Surrogate-model predictions

Within ML-estimated hybrid DFT (HSE06), the $\mathrm{Ta_{B}}$–$\mathrm{V_{B}}$ pair in cubic boron nitride (remark: shallow levels aren't counted) is found to have a (0/-1) CTL below the CBM of 2.75 eV.
Cu on Mg's site next to a vacancy of O in MgO [Fm-3m] was studied in ML-estimated hybrid DFT (HSE06) (remark: shallow levels aren't counted), where its (+1/0) CTL below the CBM equals 3.12 eV.
Interstitial C next to interstitial Na in rutile GeO2 [P42/mnm] was studied in surrogate hybrid DFT (HSE06) (remark: shallow levels aren't counted), where its (0/-1) CTL below the CBM equals 0.05 eV.
The $\mathrm{F_{O}}$–$\mathrm{P_{Ti}}$ pair in anatase titanium(IV) oxide was studied in surrogate hybrid DFT (HSE06) (remark: shallow levels aren't counted), where its (+2/0) CTL below the CBM equals 0.14 eV.
Within ML-predicted hybrid DFT (HSE06), the $\mathrm{Lu_{Ga}}$–$\mathrm{Ni_{i}}$ pair in gallium mononitride (remark: shallow levels aren't counted) is found to have a (+1/0) CTL below the CBM of 1.34 eV.
Na on Al's site next to interstitial N in wurtzite AlN [P63mc] was studied in ML-estimated hybrid DFT (HSE06) (remark: shallow levels aren't counted), where its (+1/0) CTL below the CBM equals 4.32 eV.
Within estimated hybrid DFT (HSE06), Si on N's site next to a vacancy of O in Si2N2O [Cmc21] (remark: shallow levels aren't counted) is found to have a (-1/-2) CTL below the CBM of 0.46 eV.
Within ML-estimated hybrid DFT (HSE06), Li on Zn's site next to W on Zn's site in InGaZnO4 [P2/m] (an ordered alloy) (remark: shallow levels aren't counted) is found to have a (+2/+1) CTL below the CBM of 0.5 eV.
The $\mathrm{In_{Al}}$–$\mathrm{Zn_{Al}}$ pair in theta-aluminum(III) oxide [C2/m] was studied in surrogate hybrid DFT (HSE06) (remark: shallow levels aren't counted), where its (+1/0) CTL below the CBM equals 6.15 eV.
S on O's site next to Zr on In's site in bixbyite In2O3 [Ia-3] was studied in surrogate hybrid DFT (HSE06) (remark: shallow levels aren't counted), where its (+5/+3) CTL below the CBM equals 2.04 eV.
The $\mathrm{C_{S}}$–$\mathrm{Mo_{W}}$ pair in 2H-tungsten(IV) sulfide [P6$_3$/mmc] was studied in estimated hybrid DFT (HSE06) (remark: shallow levels aren't counted), where its (0/-1) CTL below the CBM equals 0.97 eV.
The $\mathrm{Cd_{Zr}}$–$\mathrm{Sr_{Zr}}$ pair in monoclinic zirconium(IV) oxide [P2$_1$/c] was studied in ML-predicted hybrid DFT (HSE06) (remark: shallow levels aren't counted), where its (-2/-4) CTL below the CBM equals 3.08 eV.
Within surrogate hybrid DFT (HSE06), the $\mathrm{F_{As}}$–$\mathrm{Li_{B}}$ pair in cubic boron monoarsenide [F$\bar{4}$3m] (remark: shallow levels aren't counted) is found to have a (-1/-2) CTL below the CBM of 0.2 eV.
Ti on Y's site next to interstitial Li in cubic Y2O3 [Ia-3] was studied in surrogate hybrid DFT (HSE06) (remark: shallow levels aren't counted), where its (+2/+1) CTL below the CBM equals 2.15 eV.
The $\mathrm{In_{Hf}}$–$\mathrm{O_{i}}$ pair in baddeleyite-type hafnium(IV) oxide was studied in ML-predicted hybrid DFT (HSE06) (remark: shallow levels aren't counted), where its (+1/0) CTL below the CBM equals 4.44 eV.
Within ML-hybrid DFT (HSE06), As on Si's site next to Lu on Si's site in α-quartz SiO2 [P3221] (remark: shallow levels aren't counted) is found to have a (+1/0) CTL below the CBM of 6.75 eV.
The $\mathrm{Ge_{Zr}}$–$\mathrm{Ge_{Zr}}$ pair in zircon (ZrSiO$_4$) was studied in ML-estimated hybrid DFT (HSE06) (remark: shallow levels aren't counted), where its (-2/-4) CTL below the CBM equals 1.31 eV.
Cl on C's site next to interstitial Cl in 4H-SiC [P63mc] was studied in ML-estimated hybrid DFT (HSE06) (remark: shallow levels aren't counted), where its (0/-1) CTL below the CBM equals 0.17 eV.
Within ML-estimated hybrid DFT (HSE06), the $\mathrm{N_{O}}$–$\mathrm{V_{Be}}$ pair in wurtzite beryllium monoxide [P6$_3$mc] (remark: shallow levels aren't counted) is found to have a (+3/+2) CTL below the CBM of 8.79 eV.
Te on O's site next to interstitial Cl in hexagonal La2O3 [P-3m1] was studied in surrogate hybrid DFT (HSE06) (remark: shallow levels aren't counted), where its (-1/-3) CTL below the CBM equals 0.09 eV.
The $\mathrm{As_{Si}}$–$\mathrm{Ga_{Si}}$ pair in β-trisilicon tetranitride was studied in estimated hybrid DFT (HSE06) (remark: shallow levels aren't counted), where its (-2/-4) CTL below the CBM equals 0.07 eV.
The $\mathrm{C_{As}}$–$\mathrm{K_{Al}}$ pair in aluminium arsenide was studied in ML-estimated hybrid DFT (HSE06) (remark: shallow levels aren't counted), where its (+1/-1) CTL below the CBM equals 1.56 eV.
Within ML-estimated hybrid DFT (HSE06), Cl on Si's site next to interstitial H in diamond cubic Si [Fd-3m] (remark: shallow levels aren't counted) is found to have a (+2/+1) CTL below the CBM of 0.52 eV.
The $\mathrm{P_{C}}$–$\mathrm{K_{i}}$ pair in diamond (carbon) was studied in ML-predicted hybrid DFT (HSE06) (remark: shallow levels aren't counted), where its (+2/+1) CTL below the CBM equals 1.96 eV.
The $\mathrm{As_{Si}}$–$\mathrm{Mg_{Si}}$ pair in hafnium(IV) silicate [I4$_1$/amd] was studied in estimated hybrid DFT (HSE06) (remark: shallow levels aren't counted), where its (-1/-3) CTL below the CBM equals 2.05 eV.
The $\mathrm{In_{W}}$–$\mathrm{Nb_{W}}$ pair in 2H-tungsten(IV) selenide was studied in ML-hybrid DFT (HSE06) (remark: shallow levels aren't counted), where its (-1/-2) CTL below the CBM equals 0.77 eV.